# Properties predicted by machine learning for real and hypothetical materials

Compound; Method; Remark; Unrelaxed work of separation [J/m²]
largely disordered NiPb/a-ZrO2 interface, with 2 O/nm² at the interface; ML-DFT (r2SCAN); a learned potential made the glass; 1.16
Zn3Os/a-ZrO2 interface; ML-DFT (r2SCAN); a learned potential made the glass; 1.14
PdZr/a-HfSiO4 interface; ML-DFT (r2SCAN); a learned potential made the glass; 2.13
Cd3Sn/a-ZrO2 interface; ML-DFT (r2SCAN); a learned potential made the glass; 0.50
crystalline MoScN2/a-SiO2 interface; ML-DFT (r2SCAN); a learned potential made the glass; 1.02
crystalline Ti3Al/a-ZrO2 interface, with 7 O/nm² at the interface; ML-DFT (r2SCAN); a learned potential made the glass; 3.68
CoSc/a-Al2O3 interface; ML-DFT (r2SCAN); a learned potential made the glass; 3.27
Co3In/a-SiO2 interface; ML-DFT (r2SCAN); a learned potential made the glass; 0.16
Be3Ir/a-SiO2 interface; ML-DFT (r2SCAN); a learned potential made the glass; 2.39
W3Mn/a-HfSiO4 interface; ML-DFT (r2SCAN); a learned potential made the glass; 1.84
crystalline MoTiC2/a-Al2O3 interface; ML-DFT (r2SCAN); a learned potential made the glass; 0.94
MoSr/a-HfO2 interface; ML-DFT (r2SCAN); a learned potential made the glass; 2.50
Hf3Mn/a-HfO2 interface; ML-DFT (r2SCAN); a learned potential made the glass; 3.79
PbGa/a-ZrO2 interface; ML-DFT (r2SCAN); a learned potential made the glass; 0.40
crystalline MoZrN2/a-Al2O3 interface, with 2 O/nm² at the interface; ML-DFT (r2SCAN); a learned potential made the glass; 3.56
Pt3W/a-HfSiO4 interface, with 7 O/nm² at the interface; ML-DFT (r2SCAN); a learned potential made the glass; 1.37
crystalline AuC/a-ZrO2 interface; ML-DFT (r2SCAN); a learned potential made the glass; 1.42
largely disordered Tl3Ir/a-ZrO2 interface; ML-DFT (r2SCAN); a learned potential made the glass; 0.50
largely disordered TiCd on amorphous ZrO2 with 7 O/nm² between them; ML-DFT (r2SCAN); a learned potential made the glass; 3.68
CoTl/a-Al2O3 interface; ML-DFT (r2SCAN); a learned potential made the glass; 0.28
Ga3In on amorphous Al2O3 with 2 O/nm² between them; ML-DFT (r2SCAN); a learned potential made the glass; 1.50
crystalline Al3GaC4/a-HfO2 interface; ML-DFT (r2SCAN); a learned potential made the glass; 2.81
SrSc/a-ZrO2 interface; ML-DFT (r2SCAN); a learned potential made the glass; 3.64
crystalline Hf3TiN4/a-ZrO2 interface, with 2 O/nm² at the interface; ML-DFT (r2SCAN); a learned potential made the glass; 4.59